# Properties predicted by machine learning for known or invented materials

AlB2-type YSi₂(101̄1)/Li₂Te(111)
functional: ML-r2SCAN+rVV10 with HSE06 band edges
remark: this method failed a lab check
Schottky barrier to the conduction band: 1.6 eV

Ti₃AlC₂(0001)/Si(111)
functional: ML-r2SCAN+rVV10 with HSE06 band edges
remark: this method failed a lab check
Schottky barrier to the conduction band: 0.4 eV

ThIr₅(112̄1)/trigonal GeO₂(101̄1)
functional: ML-r2SCAN+rVV10 with HSE06 band edges
remark: this method failed a lab check
Schottky barrier to the conduction band: 0.9 eV

NiTe₂(0001)/Ba₃Nb₂O₈(0001), coincidence cell 2
functional: ML-r2SCAN+rVV10 with HSE06 band edges
remark: this method failed a lab check
Schottky barrier to the conduction band: 4.6 eV